{"formula": "orthorhombic La2SeS2", "sg": "Cmc21", "xc": "ML-r2SCAN+rVV10", "bulk modulus [GPa]": 66}
{"formula": "cubic manganese nickel zinc nitride (MnNi8Zn3N3)", "sg": "Pm-3m", "xc": "ML-r2SCAN meta-GGA", "bulk modulus [GPa]": 201}
{"formula": "triclinic RbNa3U4Mo2O20", "sg": "P-1", "xc": "ML-r2SCAN meta-GGA", "bulk modulus [GPa]": 40.6}
{"formula": "V12RhAl3", "sg": "Pmmm", "xc": "ML-r2SCAN meta-GGA", "bulk modulus [GPa]": 177}
{"formula": "Au4Ti3", "sg": "Im-3m", "xc": "ML-DFT (PBEsol)", "bulk modulus [GPa]": 166}
{"formula": "orthorhombic intermetallic Dy5Au2In4", "sg": "Pbam", "xc": "ML-r2SCAN+rVV10", "bulk modulus [GPa]": 76}
{"formula": "rhombohedral Sc2HfH4Zn", "sg": "R-3m", "xc": "ML-r2SCAN meta-GGA", "bulk modulus [GPa]": 104}
{"formula": "rhombohedral Er3Al3Zn3Ga4CuAu2", "sg": "R-3m", "xc": "ML-r2SCAN meta-GGA", "bulk modulus [GPa]": 97}
{"formula": "cubic intermetallic ScNiCuSn", "sg": "F-43m", "xc": "ML-r2SCAN meta-GGA", "bulk modulus [GPa]": 126}
{"formula": "tetragonal zinc iron aluminum telluride (Zn3Fe2Al4Te12)", "sg": "I-42m", "xc": "ML-r2SCAN meta-GGA", "bulk modulus [GPa]": 32.9}
{"formula": "tetragonal Ga7Cu8Ge8BTe32", "sg": "I-4", "xc": "ML-r2SCAN+rVV10", "bulk modulus [GPa]": 39.4}
{"formula": "cubic Ca2Tb3Mg2VH12", "sg": "Fm-3m", "xc": "ML-DFT (PBEsol)", "bulk modulus [GPa]": 71}
{"formula": "monoclinic calcium iridium oxide (CaIr2O5)", "sg": "C2/m", "xc": "ML-r2SCAN meta-GGA", "bulk modulus [GPa]": 129}
{"formula": "Sc3Ge", "sg": "P42/n", "xc": "ML-r2SCAN meta-GGA", "bulk modulus [GPa]": 76}
{"formula": "Sr4Mn6Br19", "sg": "I23", "xc": "ML-r2SCAN meta-GGA", "bulk modulus [GPa]": 22.7}
{"formula": "Np2Ti4Ga2O13", "sg": "P21/c", "xc": "ML-r2SCAN+U+rVV10", "bulk modulus [GPa]": 147}